Rough figures, taken from calculations and perturbed at random.

The value we adopt for the approximate r2SCAN E(dopant in AlAs) − E(dopant in GaAs) of interstitial H at the AlAs/GaAs(001) interface (1.56 × 10¹⁴ atoms per square centimeter) (remark: a nearly equal site gives another shift) is about 0.03 eV.
If you need the partitioning energy (bulk Ge minus bulk Si$_{0.25}$Ge$_{0.75}$) for substitutional As on Ge or Si sites at the Ge/Si$_{0.25}$Ge$_{0.75}$(001) interface (1.59 × 10¹⁴ atoms per square centimeter) (remark: the alloy is an ordered stand-in), approximate HSE06 gives 0.0 eV.
The E(dopant in In$_{0.5}$Al$_{0.5}$P) − E(dopant in In$_{0.5}$Ga$_{0.5}$P) obtained with approximate HSE06 for Fe_Al, Fe_Ga or Fe_In at the In$_{0.5}$Al$_{0.5}$P/In$_{0.5}$Ga$_{0.5}$P(001) interface (1.55 × 10¹⁴ atoms per square centimeter) is about -0.06 eV.
For the E(dopant in In$_{0.5}$Al$_{0.5}$As) − E(dopant in InP) of the Be-for-Al or Be-for-In substitution at the heterointerface of In$_{0.5}$Al$_{0.5}$As on (001)-oriented InP (1.43 × 10¹⁴ atoms per square centimeter), approximate r2SCAN yields -0.14 eV.
For a system consisting of Sb_Ge or Sb_Si at the Si$_{0.5}$Ge$_{0.5}$/Si(110) interface (1.19 × 10¹⁴ atoms per square centimeter) (remark: the alloy is an ordered stand-in), the approximate r2SCAN partitioning energy (bulk Si$_{0.5}$Ge$_{0.5}$ minus bulk Si) is about 0.0 eV.
With exchange and correlation described by approximate r2SCAN, the E(dopant in In$_{0.25}$Ga$_{0.75}$N) − E(dopant in GaN) for Bi in place of N at the interface of In0.25Ga0.75N on GaN(0001) (2.85×10¹⁴ per cm²) is -0.6 eV.
Using approximate HSE06, we find that the E(dopant in AlAs) − E(dopant in GaAs) for the Mg-for-Al or Mg-for-Ga substitution at the heterointerface of AlAs on (001)-oriented GaAs (1.56 × 10¹⁴ atoms per square centimeter) is about 0.29 eV.
Next is O as an interstitial at the interface of Si on Si0.75Ge0.25(001) (1.66×10¹⁴ per cm²) (remark: the alloy is an ordered stand-in; a nearly equal site gives another shift), where approximate r2SCAN puts the partitioning energy (bulk Si minus bulk Si$_{0.75}$Ge$_{0.25}$) at 0.03 eV.
Result for P_Ge or P_Si at the Si$_{0.5}$Ge$_{0.5}$/Si(110) interface (1.19 × 10¹⁴ atoms per square centimeter) (remark: the alloy is an ordered stand-in), approximate r2SCAN level, partitioning energy (bulk Si$_{0.5}$Ge$_{0.5}$ minus bulk Si): about 0.0 eV.
For the partitioning energy (bulk Si minus bulk Si$_{0.75}$Ge$_{0.25}$) of the Cl interstitial at the interface between the Si layer and the underlying Si$_{0.75}$Ge$_{0.25}$(001) (1.66 × 10¹⁴ atoms per square centimeter) (remark: the alloy is an ordered stand-in), approximate r2SCAN yields -0.1 eV.
For As_Ge or As_Si at the Si$_{0.75}$Ge$_{0.25}$/Si(001) interface (1.69 × 10¹⁴ atoms per square centimeter) (remark: the alloy is an ordered stand-in), the approximate r2SCAN partitioning energy (bulk Si$_{0.75}$Ge$_{0.25}$ minus bulk Si) is about -0.01 eV.
The approximate r2SCAN number for the partitioning energy (bulk Si$_{0.5}$Ge$_{0.5}$ minus bulk Si) of Zn_Ge or Zn_Si at the Si$_{0.5}$Ge$_{0.5}$/Si(111) interface (1.95 × 10¹⁴ atoms per square centimeter) (remark: the alloy is an ordered stand-in) is about -0.5 eV.
Here the partitioning energy (bulk Si minus bulk Si$_{0.75}$Ge$_{0.25}$) for the F interstitial at the interface between the Si layer and the underlying Si$_{0.75}$Ge$_{0.25}$(001) (1.66 × 10¹⁴ atoms per square centimeter) (remark: the alloy is an ordered stand-in) is given by approximate HSE06 as 0.0 eV.
As for F as an interstitial at the interface of In0.25Ga0.75N on GaN(0001) (2.85×10¹⁴ per cm²), the E(dopant in In$_{0.25}$Ga$_{0.75}$N) − E(dopant in GaN) with approximate HSE06 comes out at about -0.61 eV.
